Surrogate-model predictions

corundum Al2O3, migration of the Fe_{Al}–V_{Al} pair, charge state -4 | ML-predicted r2SCAN | migration barrier 2.36 eV
zinc-blende SeZn, interstitial W (W_{i}) diffusion, charge state 0 | ML-predicted HSE06 | migration barrier 1.17 eV
SiC (F-43m), W migration by the vacancy mechanism, 3C, on Si's site, paired with a vacancy of Si, charge -1 | ML-predicted r2SCAN | migration barrier 4 eV
diamond-cubic Ge, interstitial Cl (Cl_{i}) diffusion, charge state -1 | surrogate HSE06 | migration barrier 1.31 eV
HfO2 (P21/c), In migration by the interstitial mechanism, monoclinic, charge +3 | ML-r2SCAN | migration barrier 2.33 eV
monoclinic O2Zr, interstitial W (W_{i}) diffusion, charge state +3 | estimated r2SCAN | migration barrier 2.65 eV
rock-salt MgO, migration of the Cu_{Mg}–V_{Mg} pair, charge state -3 | ML-estimated r2SCAN | migration barrier 1.8 eV
zinc-blende AlAs, interstitial P (P_{i}) diffusion, charge state -1 | ML-predicted r2SCAN | migration barrier 0.9 eV